Surrogate-model predictions

Crystal  Space group  Case  Method  Remark  Result
Hf0.5Zr0.5O2 in hafnia's polar orthorhombic form, with Hf and Zr in alternate (001) planes  -  Ag at a Zr site paired with Ti replacing a Hf atom  ML-HSE06  -  complex binding energy, Ag_Zr(-3) + Ti_Hf(-2) → Ag_Zr–Ti_Hf(-5) -0.7 eV
α-quartz SiO2  -  interstitial Cr next to interstitial F  ML-estimated HSE06  -  binding energy for all-neutral constituents 4.38 eV
monoclinic HfO2  -  nearest-neighbour pair of a single Be atom replacing Hf and substitutional Be on the Hf site  estimated HSE06  -  complex binding energy for total charge 0 1.95 eV
GaAs  F-43m  C migration by the vacancy mechanism, zinc-blende, on As's site, paired with a vacancy of As, charge +2  surrogate r2SCAN  -  energy barrier for diffusion (excluding formation) 2.33 eV
wurtzite GaN  -  V_Ga-Li_i pair  surrogate HSE06  shallow levels aren't counted  energy of the -1/-2 transition below the conduction band bottom 1.73 eV
cubic BN  -  V_N defect in the first coordination shell of a single Na interstitial  ML-estimated HSE06  -  defect-pair binding energy for v_N(+1) + Na_i(+1) → v_N–Na_i(+2) 0.14 eV
diamond  -  Au occupying one C site and one B atom in place of a host C atom side by side  ML-estimated HSE06  shallow levels aren't counted  transition level above valence band (+1/0) 0.48 eV
silicon  -  extra, interstitial carbon atom beside substitutional bromine on the silicon sublattice  surrogate HSE06  -  energy released by the reaction Br_Si(+1) + C_i(0) → Br_Si–C_i(+1) 2.14 eV